Surrogate-model predictions

{"compound": "orthorhombic YCuS2(100) covered by tetragonal PrSF(001)", "method": "surrogate r2SCAN+rVV10", "W_sep [J m-2]": 0.78}
{"compound": "cubic NaF(100) covered by rhombohedral Sb(0001)", "method": "surrogate r2SCAN+rVV10", "remark": "this method failed a lab check: work of separation", "W_sep [J m-2]": 0.22}
{"compound": "hexagonal Zr(0001) covered by orthorhombic Mo2C(010)", "method": "surrogate r2SCAN+rVV10", "W_sep [J m-2]": 4.83}
{"compound": "P6/mmm YCu5(10-10) on P6222 NbGe2(10-10)", "method": "surrogate r2SCAN+rVV10", "W_sep [J m-2]": 2.86}
{"compound": "rhombohedral Sb2Te3(0001) covered by hexagonal Y5Ge3(0001)", "method": "surrogate r2SCAN+rVV10", "remark": "this method failed a lab check: work of separation", "W_sep [J m-2]": 2.2}
{"compound": "cubic Co3O4(100) covered by tetragonal Gd2BiO2(001)", "method": "surrogate r2SCAN+rVV10", "remark": "this method failed a lab check: work of separation", "W_sep [J m-2]": 4.85}
{"compound": "cubic Ba3SnO(111) covered by hexagonal Zr5Si3(0001)", "method": "surrogate r2SCAN+rVV10", "W_sep [J m-2]": 2.18}
{"compound": "monoclinic Co2Al9(101) covered by hexagonal Lu(0001)", "method": "surrogate r2SCAN+rVV10", "W_sep [J m-2]": 3.36}
{"compound": "P213 CoSi(100) on Pnnm RuAs2(101)", "method": "surrogate r2SCAN+rVV10", "remark": "this method failed a lab check: work of separation", "W_sep [J m-2]": 2.9}
{"compound": "rhombohedral BaSiF6(10-10) covered by cubic ScNi2(110)", "method": "surrogate r2SCAN+rVV10", "remark": "this method failed a lab check: work of separation", "W_sep [J m-2]": 0.8}
{"compound": "C54-structured TiSi2(010)–Sb(0001) interface", "method": "surrogate r2SCAN+rVV10", "remark": "this method has passed no lab check, and failed one on pairs that react", "W_sep [J m-2]": 0.96}
{"compound": "InSe(0001) (P63/mmc) covered by cubic Ag(100)", "method": "surrogate r2SCAN+rVV10", "remark": "this method failed a lab check: work of separation", "W_sep [J m-2]": 0.61}
{"compound": "orthorhombic Y3Ge4(001) covered by rhombohedral Pt3Te4(0001)", "method": "surrogate r2SCAN+rVV10", "W_sep [J m-2]": 1.12}
{"compound": "tetragonal ZrO2(100) covered by orthorhombic ZrPtGe(100)", "method": "surrogate r2SCAN+rVV10", "remark": "this method failed a lab check: work of separation", "W_sep [J m-2]": 2.71}
{"compound": "B-ended NbB2(0001)–CoAl(110) interface", "method": "surrogate r2SCAN+rVV10", "remark": "this method has passed no lab check, and failed one on pairs that react", "W_sep [J m-2]": 4.02}
{"compound": "tetragonal CoPt(101) covered by tetragonal FePd(001)", "method": "surrogate r2SCAN+rVV10", "W_sep [J m-2]": 4.56}
{"compound": "tetragonal Sr2ZnN2(001) covered by cubic HoS(100)", "method": "surrogate r2SCAN+rVV10", "remark": "this method failed a lab check: work of separation", "W_sep [J m-2]": 1.78}
{"compound": "cubic Li2Se(111) covered by hexagonal NiAs(10-10)", "method": "surrogate r2SCAN+rVV10", "remark": "this method failed a lab check: work of separation", "W_sep [J m-2]": 0.41}
{"compound": "cubic Pt(111) covered by hexagonal Mg(10-10)", "method": "surrogate r2SCAN+rVV10", "W_sep [J m-2]": 3.74}
{"compound": "Pm-3m SrZrO3(110) on P63/mmc SrCuAs(10-12)", "method": "surrogate r2SCAN+rVV10", "W_sep [J m-2]": 1.35}
{"compound": "rhombohedral MgAl2Se4(0001) covered by cubic TmTl(110)", "method": "surrogate r2SCAN+rVV10", "remark": "this method failed a lab check: work of separation", "W_sep [J m-2]": 0.73}
{"compound": "cubic Pd3Sn(111) covered by tetragonal Pa(110)", "method": "surrogate r2SCAN+rVV10", "W_sep [J m-2]": 3.77}
{"compound": "Fd-3m LaNi2(100) on P6/mmm YCu5(10-10)", "method": "surrogate r2SCAN+rVV10", "W_sep [J m-2]": 2.67}
{"compound": "O-ended PtCoO2(01−11)–Fe(110) interface", "method": "surrogate r2SCAN+rVV10", "remark": "this method has passed no lab check, and failed one on pairs that react", "W_sep [J m-2]": 3.21}
{"compound": "cubic YPd3(110) covered by trigonal Zr5Te6(10-11)", "method": "surrogate r2SCAN+rVV10", "W_sep [J m-2]": 2.06}
{"compound": "cubic MgIn2S4(100) covered by cubic KNiF3(100)", "method": "surrogate r2SCAN+rVV10", "W_sep [J m-2]": 0.53}
{"compound": "NaTaO3(001)–Zr(0001) interface", "method": "surrogate r2SCAN+rVV10", "remark": "this method failed a lab check: a work of adhesion's change between two substrates", "W_sep [J m-2]": 2.3}
{"compound": "orthorhombic La2TiO5(001) covered by tetragonal MnAl(201)", "method": "surrogate r2SCAN+rVV10", "remark": "this method failed a lab check: work of separation", "W_sep [J m-2]": 1.58}
{"compound": "hexagonal MgTe(10-10) covered by cubic Fe(100)", "method": "surrogate r2SCAN+rVV10", "remark": "this method failed a lab check: work of separation", "W_sep [J m-2]": 1.19}
{"compound": "cubic Na(110) covered by cubic HfMo2(100)", "method": "surrogate r2SCAN+rVV10", "W_sep [J m-2]": 1.49}
{"compound": "rhombohedral YOF(0001) covered by orthorhombic Cu2CdGeS4(010)", "method": "surrogate r2SCAN+rVV10", "W_sep [J m-2]": 0.45}
{"compound": "tetragonal ZnSiAs2(100) covered by cubic ScAs(100)", "method": "surrogate r2SCAN+rVV10", "remark": "this method failed a lab check: work of separation", "W_sep [J m-2]": 0.56}